* B₂Ge₂MgO₆ (No. 15), neutral V_O, O-rich limit: ML-r2SCAN meta-GGA formation energy E_f 5.5 eV
* GeLi₂S₄Sn (No. 121), neutral V_Li, Li-rich limit: ML-r2SCAN+rVV10 formation energy E_f 3.0 eV
* Be3Nb2O8 (Cmce), neutral O vacancy, O-rich: ML-r2SCAN meta-GGA formation energy E_f 6.2 eV
* MoO₃Sm (No. 62), neutral V_O, O-rich limit: ML-r2SCAN meta-GGA formation energy E_f 5.6 eV